Estimated by a model fitted to DFT

Formula  Case  Functional  Remark  Result
cubic diamond (C)  molybdenum–phosphorus complex (Mo_C–P_C)  surrogate HSE06 hybrid DFT  shallow levels aren't counted  (0/-) thermodynamic transition level above the valence band edge 4.04 eV
wurtzite GaN  tin–oxygen complex (Sn_Ga–O_i)  ML-predicted HSE06 hybrid DFT  shallow levels aren't counted  (+/-) thermodynamic transition level above the valence band edge 2.06 eV